Compound  Space group  System  Theory  Remark  Donor level (+/0) above Ev [eV]
La3Au3Bi4  I-43d  Zr on Bi's site  ML-DFT-HSE06  further charges may be stable  0.35
ordered Ge₀.₂₅Si₀.₇₅  P4̄m2  Sb_Ge center  ML-r²SCAN with HSE06 band edges  further charges may be stable  0.90
Ca₄Al₂Si₂O₁₁  C2  Ti_Al center  ML-DFT-HSE06  further charges may be stable  3.98
NaAgSe4  P212121  N on Se's site  ML-r²SCAN+rVV10 with HSE06 band edges  further charges may be stable  0.30